Surrogate-model predictions

ML-predicted r2SCAN+rVV10 predicts that the R-3m Bi(01-12)/P42/m PdS(110) interface (remark: this method failed a lab check: work of separation) has a separation work of 0.96 J m⁻².

ML-predicted r2SCAN+rVV10 gives the Cmcm ScGe(111)/P4/nbm BaAl2Te4(100) interface (remark: this method failed a lab check: work of separation) a separation work of 0.54 J m⁻².

ML-predicted r2SCAN+rVV10 gives the I-43d Bi4Si3O12(110)/Ama2 Sr2SnS4(100) interface a separation work of 0.66 J m⁻².

ML-predicted r2SCAN+rVV10 gives the I41md NbP(103)/C2/m Sc2Si2O7(110) interface (remark: this method failed a lab check: work of separation) a separation work of 0.66 J m⁻².

ML-predicted r2SCAN+rVV10 gives P63/mmc Sm(0001) on Pm-3m ScPt(110) a separation work of 2.51 J m⁻².

ML-predicted r2SCAN+rVV10 predicts that the F-43m ZnSe(110)/I-42d CdSnP2(110) interface has a separation work of 1.29 J m⁻².

ML-predicted r2SCAN+rVV10 predicts that the Pm-3m Cu3Au(111)/Pmc21 AlGaN2(010) [wurtzite (10-10)] interface (remark: this method failed a lab check: work of separation) has a separation work of 1.86 J m⁻².

ML-predicted r2SCAN+rVV10 gives the B-ended HfB2(0001) (aluminium diboride structure)/Pd(111) interface (remark: this method has passed no lab check, and failed one on pairs that react) an ideal work of separation (W_sep) of 4.58 J m⁻².

ML-predicted r2SCAN+rVV10 predicts that the R-3m PtCoO2(0001)/P-6m2 WC(10-10) interface has a separation work of 5.77 J m⁻².

ML-predicted r2SCAN+rVV10 gives P-31m CdAs2O6(10-12) on Pbca HfO2(001) a separation work of 1.4 J m⁻².

ML-predicted r2SCAN+rVV10 predicts that the Cmc21 SrBi2Ta2O9(100)/Pnma SrSnO3(010) interface has a separation work of 1.83 J m⁻².

ML-predicted r2SCAN+rVV10 predicts that the Pmc21 AlGaN2(100) [wurtzite (11-20)]/I41/a CaWO4(001) interface has a separation work of 2.33 J m⁻².